All values below are estimates from a machine-learned model of what the named method would give, not calculations or measurements. Some random noise has been added.

The estimated HSE06 data give the neutral-interstitial binding energy for the vacancy-dopant cluster Mg4V in Si with the Mo_i defect attached as 2.4 eV.
The relaxed film-substrate work of separation that estimated r2SCAN+rVV10 assigns to the interface between In(101) and ScB2(10-11) (aluminium diboride structure) containing 13.1 atoms/nm² of Cl (remark: this method has passed no lab check, and failed one on pairs that react) is 1.3 J/m2.
The estimated HSE06 value of the pair binding energy (neutral charge states, negative if unbound) for a defect pair in monolayer WS2 with the Br_S substitutional defect next to substitutional Co on the W site is 2.9 eV.
The relaxed separation work (lower of the values for leaving the impurity on the film or on the substrate) obtained with estimated r2SCAN for an overlayer of Al(111) on TaSi2(11-21) (C40 structure) with 8.7e14 atoms/cm² of N at the buried interface (remark: not checked against measurements) is about 1.5 J/m2.
The dopant segregation energy (best interface site relative to the semiconductor interior, negative if the interface is preferred) that estimated r2SCAN assigns to an interface between Pb (fcc) and Si(110) containing substitutional Zn on the Si site (remark: an idealized interface) is about -1.62 eV.
In this work, the neutral-pair binding energy (positive when the pair is more stable than its separate neutral parts) for F at an interstitial site directly beside the Ru_Ge substitutional defect in SiGe (F-43m) at the estimated HSE06 level is 0.8 eV.
Our estimated r2SCAN estimate of the interfacial work of separation (both surfaces relaxed, impurity retained by the one that binds it more strongly) for Pd(111) bonded to tungsten carbide-type MoC(10-10) with C at 7.3 atoms per nm² in between (remark: not checked against measurements) is about 2.7 J/m2.
Question: For the Se3GaV cluster in germanium (remark: all defects neutral), what is the overall binding energy in estimated HSE06? Answer: 6.9 eV.
